Surrogate-model predictions

α-Al2O3, substitutional La on the Al site directly beside Fe occupying one Al site; surrogate HSE06; binding energy of the -1 complex: 0.27 eV
HfO2 [Pca21], Mo_Hf substitutional defect immediately neighbouring the P_O substitutional defect; ML-predicted HSE06; binding energy in the neutral charge state: 1.96 eV
wurtzite GaN, 1NN complex of the Hf-on-Ga substitution with the Y-on-Ga substitution; ML-predicted HSE06; binding energy (positive if they attract) (Hf_Ga(+1) + Y_Ga(0) → Hf_Ga–Y_Ga(+1)): 0.07 eV
4H-SiC [P63mc], Cr atom at an interstitial site next to interstitial Fe; ML-HSE06; complex binding energy for total charge 0: 1 eV